compound	functional	remark	zero-frequency dielectric constant
a-Si16.1Ca9.3Zr6.4Al5.6O62.6	ML-r²SCAN	a learned potential made the glass	9
amorphous Ni oxynitride with 77% N	ML-r²SCAN	a learned potential made the glass	16
a-Y15.7Ta14.7Ti3O66.5	ML-r²SCAN	a learned potential made the glass	20
amorphous Si85B15 oxynitride with 28% N	ML-r²SCAN	a learned potential made the glass	4.7
amorphous In82La18 oxide	ML-r²SCAN	a learned potential made the glass	18
amorphous Si70Ti17B13 oxide	ML-r²SCAN	a learned potential made the glass	4.8
a-Si16.7Ge9.7Al8.3O65.3	ML-r²SCAN	a learned potential made the glass	5.0
a-Nb20.6Ga11.1O68.3	ML-r²SCAN	a learned potential made the glass	17
amorphous titanium-germanium-arsenic (37 at.% Ti, 37 at.% Ge and 26 at.% As)	ML-r²SCAN	a learned potential made the glass	21
amorphous zirconium-germanium-silicon (26 at.% Zr, 22 at.% Ge and 52 at.% Si)	ML-r²SCAN	a learned potential made the glass	19
amorphous Nb59B32Zr9 oxide	ML-r²SCAN	a learned potential made the glass	16
a-Si31.8B10O17.5N40.7	ML-r²SCAN	a learned potential made the glass	6.6